| Crystal | Space group | Theory | Elastic tensor component C12 [GPa] |
|---|---|---|---|
| Sr3RaHf4O12 | Pm | ML-DFT (r2SCAN) | 102 |